Machine-learning estimates, not calculations

compound & system & theory & neutral complex dissociation energy [eV] \\
\hline
monoclinic HfO2 & nearest-neighbor pair of a S atom occupying an O site and B on the Hf site & ML-HSE06 & 3.03 \\